Surrogate-model predictions

- 4H-SiC (No. 186), complex formed by scandium replacing silicon and the potassium interstitial (Sc_Si–K_i): ML-predicted HSE (remark: shallow levels aren't counted) E(+1/0) - E_VBM 0.15 eV
- rutile GeO2 (P42/mnm), Ca on Ge's site next to S on O's site: ML-estimated HSE E_bind (Ca_Ge^{-2} + S_O^{0} ⇌ (Ca_Ge–S_O)^{-2}, positive means attraction) 0.12 eV
- wurtzite AlN, complex formed by selenium replacing nitrogen and the sodium interstitial (Se_N–Na_i): ML-estimated HSE (remark: shallow levels aren't counted) E(+1/0) - E_VBM 4.66 eV
- A-La2O3, complex formed by zirconium replacing lanthanum and the hydrogen interstitial (Zr_La–H_i): estimated HSE E_bind (Zr_La^{0} + H_i^{-1} ⇌ (Zr_La–H_i)^{-1}, positive means attraction) 0.24 eV
- baddeleyite-type HfO2, complex formed by nitrogen replacing oxygen and a hafnium interstitial (N_O–Hf_i): ML-HSE E_bind (N_O^{-1} + Hf_i^{+3} ⇌ (N_O–Hf_i)^{+2}, positive means attraction) 1.32 eV
- α-SnO (P4/nmm), C on O's site next to W on Sn's site: estimated HSE E_bind (C_O^{0} + W_Sn^{+1} ⇌ (C_O–W_Sn)^{+1}, positive means attraction) 0.61 eV
- β-Ga2O3 (No. 12), complex formed by indium replacing gallium and the potassium interstitial (In_Ga–K_i): ML-predicted HSE E_bind (Fermi level at the host's own trapped hole's level, positive means attraction) 0.06 eV
- InGaZnO4 (No. 10), complex formed by phosphorus replacing indium and tin replacing gallium (P_In–Sn_Ga), compositionally ordered alloy: ML-HSE (remark: shallow levels aren't counted) E(+3/+1) - E_VBM 2.45 eV
- ZnSe (F-43m), Ti migration by the interstitial mechanism, zinc-blende, charge +2: ML-r²SCAN migration barrier 1.24 eV
- wurtzite GaN (P63mc), Hf on Ga's site next to a vacancy of Ga: ML-estimated HSE E_bind (Hf_Ga^{+1} + V_Ga^{0} ⇌ (Hf_Ga–V_Ga)^{+1}, positive means attraction) 0.41 eV
- α-quartz SiO2 (No. 154), complex formed by arsenic replacing oxygen and nitrogen replacing oxygen (As_O–N_O): surrogate HSE (remark: shallow levels aren't counted) E(+1/0) - E_VBM 2.87 eV
- diamond cubic Si (No. 227), complex formed by platinum on a lattice site and the nitrogen interstitial (Pt_Si–N_i): ML-predicted HSE E_bind (EF at midgap, positive means attraction) 1.47 eV
- zircon-type ZrSiO4 (No. 141), oxygen-vacancy-assisted migration of oxygen-site carbon, charge state 0: surrogate HSE migration barrier 2.18 eV
- monoclinic ZrO2 (No. 14), complex formed by lanthanum replacing zirconium and the chlorine interstitial (La_Zr–Cl_i): ML-estimated HSE E_bind (Fermi level at the host's own trapped hole's level, positive means attraction) 0.73 eV
- bixbyite In2O3 (No. 206), complex formed by germanium replacing indium and the sodium interstitial (Ge_In–Na_i): ML-estimated HSE E_bind (Ge_In^{+1} + Na_i^{+1} ⇌ (Ge_In–Na_i)^{+2}, positive means attraction) -0.17 eV
- zinc-blende CdTe (F-43m), Y on Cd's site next to interstitial Co: surrogate HSE E_bind (EF at midgap, positive means attraction) -0.25 eV
- h-BN (P63/mmc), Cl on N's site next to interstitial Fe: ML-HSE E_bind (neutral pair from neutral constituents, positive means attraction) 2.2 eV
- beta-Si3N4, complex formed by lanthanum replacing silicon and tellurium replacing nitrogen (La_Si–Te_N): estimated HSE (remark: shallow levels aren't counted) E(+1/0) - E_VBM 1.5 eV
- theta-Al2O3, complex formed by beryllium replacing aluminum and magnesium replacing aluminum (Be_Al–Mg_Al): surrogate HSE (remark: shallow levels aren't counted) E(-1/-2) - E_VBM 1.74 eV
- zircon-type HfSiO4 (No. 141), interstitial phosphorus diffusion, charge state +3: ML-predicted r²SCAN migration barrier 1.86 eV
- rhombohedral LaAlO3 (R-3c), Cd on La's site next to Y on Al's site: ML-predicted HSE (remark: shallow levels aren't counted) E_CBM - E(+2/+1) 5.25 eV
- 3C-GaP, complex formed by magnesium replacing gallium and a phosphorus vacancy (Mg_Ga–V_P): estimated HSE E_bind (neutral pair from neutral constituents, positive means attraction) 2.3 eV
- zinc-blende InP (No. 216), complex formed by beryllium replacing indium and carbon replacing phosphorus (Be_In–C_P): ML-predicted HSE E_bind (EF at the CBM, positive means attraction) -0.63 eV
- 2H-WSe2, complex formed by chlorine replacing selenium and tin replacing tungsten (Cl_Se–Sn_W): surrogate HSE E_bind (Cl_Se^{+1} + Sn_W^{-2} ⇌ (Cl_Se–Sn_W)^{-1}, positive means attraction) 1.35 eV
- bulk 2H-WS2 (No. 194), interstitial palladium diffusion, charge state 0: ML-predicted HSE migration barrier 0.83 eV
- cubic BAs, complex formed by the beryllium interstitial and the vanadium interstitial: ML-predicted HSE (remark: shallow levels aren't counted) E(+1/0) - E_VBM 1.32 eV
- diamond (C), complex formed by arsenic on a lattice site and gallium on a lattice site (As_C–Ga_C): ML-predicted HSE E_bind (As_C^{+1} + Ga_C^{0} ⇌ (As_C–Ga_C)^{+1}, positive means attraction) -0.23 eV
- anatase TiO2 (No. 141), interstitial molybdenum diffusion, charge state +2: estimated HSE migration barrier 1.58 eV
- zinc-blende AlAs (No. 216), aluminum-vacancy-assisted migration of aluminum-site silicon, charge state -2: ML-estimated HSE migration barrier 2.5 eV
- tetragonal SrTiO3 (I4/mcm), Ga on O's site next to Y on Ti's site: ML-HSE E_bind (Ga_O^{+5} + Y_Ti^{-1} ⇌ (Ga_O–Y_Ti)^{+4}, positive means attraction) 0.36 eV
- cubic Y2O3 (No. 206), complex formed by gallium replacing yttrium and an yttrium vacancy (Ga_Y–V_Y): ML-estimated HSE E_bind (Ga_Y^{0} + V_Y^{+1} ⇌ (Ga_Y–V_Y)^{+1}, positive means attraction) 1.06 eV
- zinc-blende GaAs, complex formed by tellurium replacing arsenic and the manganese interstitial (Te_As–Mn_i): ML-HSE E_bind (Te_As^{+1} + Mn_i^{0} ⇌ (Te_As–Mn_i)^{+1}, positive means attraction) 0.07 eV